Estimates, from a fitted model

For each compound: ML-estimated Debye characteristic temperature [K]; ML-estimated volume per atom [Å³ per atom]; ML-estimated thermal conductivity κ [W/(m K)]
Li0.88Nb3O1.2N2.8 = 452 10.8 17
Cs2Fe2La2O7 = 299 17.4 2.2
Sr2NaCu3S5 = 282 19.9 1.1
Ta2Si9Ag6W17 = 320 15.1 12
CuAgAsO4 = 295 12.5 1.7
LaGe13 = 300 21 14
tetragonal Hf2.8Ni2Sn0.2 [P4_2/mnm] = 276 17.1 9
In0.15Kr0.85 = 81.9 43 2.4
Sr5Si5Sb4 = 256 29 2.4
Sc2Sn = 343 23 4.9
Au0.1Pd0.9Te2 = 207 24 15
Lu0.95Dy0.05B4 = 694 9.8 41
Cr0.69Ni1.31Ge = 347 12.5 5.3
GaFe2Ag = 277 14.0 19
Zr2Ni0.1Fe0.9 = 256 18.9 9
EuIn2Co2 = 217 21 13
CrSe3 = 228 21 2.5
Ti11Al = 417 17.3 9
HoCoRu2 = 266 15.8 19
YNi2Ge2 = 349 16.0 23
selenium monoxide = 189 18.8 3.7
AlScB = 663 14.0 44
Nb0.05Mo0.95B2 = 778 8.6 68